Estimates, from a fitted model

For each compound: ML-estimated bandgap [eV]; ML-estimated hardness [GPa]; ML-estimated melting point T_m [K]; ML-estimated enthalpy of formation [eV atom⁻¹]; ML-estimated Youngs modulus [GPa]
K$_{2.85}$Nd$_{3}$Tl$_{0.15}$P$_{4}$S$_{16}$ | 3.0, 2.07, 1159, -1.3, 38.0
Zr0.75C2.25N4 | 3.4, 5.3, 1054, -0.28, 53
Ti3Al5Ag3CS13 | 1.2, 2.58, 1210, -1.1, 58
Ag2ZnGeSe4 | 1.6, 2.03, 1082, -0.39, 46.8
Ag$_{0.05}$Cs$_{4}$HHg$_{0.95}$O$_{0.5}$Se$_{4}$ | 1.6, 0.89, 741, -1.0, 17.5
Rb$_{2}$Mo$_{3}$S$_{3}$O$_{16}$ | 3.0, 2.87, 835, -1.8, 42.3
HgS$_{0.61}$Se$_{0.39}$ | 0.64, 0.480, 1028, -0.23, 42.3
CdHg3Se2Cl4 | 2.3, 0.51, 727, -0.76, 27.1
K2Al3Se6 | 3.1, 1.35, 1035, -1.3, 26.5
Ga13Tl3S21 | 3.1, 2.72, 1196, -0.9, 53
GeC$_{5}$IO$_{5}$ | 3.9, 2.73, 591, -0.60, 15.8
Tb(GaSe$_{2}$)$_{3}$ | 2.1, 3.64, 1269, -1.1, 58
NaFeP$_{3}$F$_{18}$ | 4.5, 2.12, 468, -2.8, 25.8
Rb$_{3}$V$_{2}$GeS$_{11}$ | 1.7, 1.45, 841, -0.9, 23.3
K1.225Tl0.525InSb5.75Se11 | 1.2, 0.83, 833, -0.41, 31.2
NaCl0.3F0.7 | 9.0, 0.394, 1150, -2.7, 56